# Learned estimates of DFT results for possibly hypothetical materials (not simulated directly)

We ran ML-HSE06+SOC on the In0.375Al0.625As0.4375Sb0.5625/InAs1−xSbx (x = 0.5) heterojunction on In0.75Al0.25As(001) (remark: this method failed a lab check) and found that its Ec(InAs0.5Sb0.5) - Ec(In0.375Al0.625As0.4375Sb0.5625) is -0.82 eV.

We ran ML-r²SCAN on LaV3O9 (space group C2221, #20) and found that its clamped-ion dielectric permittivity ε(∞) is 3.66.

When Tm4Sc3Bi2RuRh2 (space group Immm, #71) is calculated with ML-r²SCAN, the E_form is -0.80 eV atom⁻¹.

We ran ML-r2SCAN+U on CrMoO(PO4)2 (space group C2, #5) (at 300 K) and found that its κ_lat without phonon-isotope scattering is 3.10 W/mK.

We ran ML-r2SCAN+rVV10 with HSE06 band edges on the Sc (0001)–LaScO3 (100) (orthorhombic perovskite type) interface and found that its electron injection barrier is 1.14 eV.

We ran an ML model of a learned potential on amorphous Sb48Se32Te20 and found that its density is 5.65 g/cc.

We ran ML-HSE06+SOC on the In0.5Ga0.5As0.9375Sb0.0625/GaAs1−xPx (x = 0.25) heterojunction on InP(001) (remark: this method failed a lab check) and found that its Ec(GaAs0.75P0.25) - Ec(In0.5Ga0.5As0.9375Sb0.0625) is 0.34 eV.

When glassy Si0.75Ta0.16La0.09O1.262N0.515 is calculated with an ML model of a learned potential, the density is 3.86 g/cc.

We ran ML-r2SCAN+rVV10 on Eu2PBr (space group R-3m, #166) and found that its E_form is -1.83 eV atom⁻¹.

When Sb(i) in FeSb (iron monoantimonide) (space group F-43m, #216) is calculated with ML-r2SCAN+rVV10 with HSE06 band edges (remark: further charges may be stable), the (+1/0) CTL above the VBM is 0.62 eV.

When the Pt (111)–OsB2 (210) (ruthenium diboride type) interface is calculated with ML-r2SCAN+rVV10 (remark: this method failed a lab check), the W_sep is 3.74 J/m².

We ran ML-r2SCAN and r2SCAN+rVV10 on Rb4In6P2PdSe9S8 (space group P-3, #147) and found that its total (electronic + ionic) dielectric constant is 9.9.